Neural-network predictions:

When Ti₅Se₄(110) (I4/m)/YCuO₂(112̄2) (P6₃/mmc) is calculated with ML-r2SCAN+rVV10 (remark: this method failed a lab check), the work of separation is 1.22 J m⁻². We ran ML-r2SCAN+rVV10 on R-3c LaCuO3(01-12) on P42/mnm MnO2(110) (remark: this method failed a lab check) and found that its work of separation is 2.59 J m⁻². When PtF₄(100) (Fdd2)/ZnS(100) (F4̄3m) is calculated with ML-r2SCAN+rVV10 (remark: this method failed a lab check), the work of separation is 1.83 J m⁻². We ran ML-r2SCAN+rVV10 on VN(100) (Fm3̄m)/NbSi₂(101̄1) (P6₂22) (remark: this method failed a lab check) and found that its work of separation is 1.82 J m⁻². When Ge₂Sb₂Te₅(0001) (P3̄m1)/TiSi₂(010) (Fddd) is calculated with ML-r2SCAN+rVV10 (remark: this method failed a lab check), the work of separation is 0.89 J m⁻². We ran ML-r2SCAN+rVV10 on Pnma Ir2Si(010) on P63/mmc Ru(10-11), fit 2 (remark: this method failed a lab check) and found that its work of separation is 5.41 J m⁻². We ran ML-r2SCAN+rVV10 on C2/m CoGe(001) on P4/nmm CaHBr(001) (remark: this method failed a lab check) and found that its work of separation is 0.47 J m⁻². When ZnGa₂O₄(100) (Fd3̄m)/SrTiO₃(110) (Pm3̄m) is calculated with ML-r2SCAN+rVV10 (remark: this method failed a lab check), the work of separation is 2.81 J m⁻².